# Learned estimates of DFT results for known or invented materials (not simulated directly)

Crystal	Symmetry	Case	Theory	Surface formation energy [J/m²]
triclinic Zn₂Co₃NO₇	P1̄	(111)-oriented surface	ML-r2SCAN+U+rVV10	1.23
rhombohedral Rh₂Sb₂S₃	R3̄m	(011̄8)-oriented surface	ML-r2SCAN+rVV10	0.90